Machine-learning estimates, not calculations

formula  symmetry  system  method  result
cubic CaF2  Fm-3m, cubic  defect pair of an interstitial Cl atom and Ta incorporated on the Ca sublattice (Cl(i)–Ta(Ca))  estimated HSE06  Eb (Ta(Ca)′′ + Cl(i)′ -> (Ta(Ca)-Cl(i))′′′, positive means attraction) -0.17 eV
diamond-cubic Ge  -  defect pair of substitutional Si and substitutional Be (Si(Ge)–Be(Ge))  ML-HSE06  Eb (neutral defects, positive means attraction) -0.11 eV
monoclinic HfO2  P21/c, monoclinic  defect pair of C incorporated on the Hf sublattice and Be incorporated on the Hf sublattice (C(Hf)–Be(Hf))  ML-HSE06  Eb (Be(Hf)′′ + C(Hf)^× -> (Be(Hf)-C(Hf))′′, positive means attraction) 0.9 eV
monoclinic GaInO4Zn  P2/m, monoclinic  defect pair of an O interstitial and Ta incorporated on the In sublattice (O(i)–Ta(In)), an ordered alloy  ML-HSE06  Eb (Ta(In)^•• + O(i)′′ -> (Ta(In)-O(i))^×, positive means attraction) 2.01 eV
zinc-blende GaP  -  defect pair of an interstitial N atom and Ti incorporated on the Ga sublattice (N(i)–Ti(Ga))  estimated HSE06  Eb (Ti(Ga)^• + N(i)^× -> (Ti(Ga)-N(i))^•, positive means attraction) 0.58 eV
bixbyite In2O3  -  defect pair of Te incorporated on the O sublattice and Mg incorporated on the In sublattice (Te(O)–Mg(In))  estimated HSE06  Eb (Fermi level in the middle of the gap, positive means attraction) 1.79 eV
monoclinic O2Zr  P21/c, monoclinic  defect pair of a Zr vacancy defect and Ga incorporated on the Zr sublattice (Vac(Zr)–Ga(Zr))  ML-estimated HSE06  Eb (Ga(Zr)′ + Vac(Zr)^× -> (Ga(Zr)-Vac(Zr))′, positive means attraction) 0.65 eV
zinc-blende InP  F-43m  C on P's site next to interstitial Cu  estimated HSE06  Eb (C(P)′ + Cu(i)^• -> (C(P)-Cu(i))^×, positive means attraction) 0.58 eV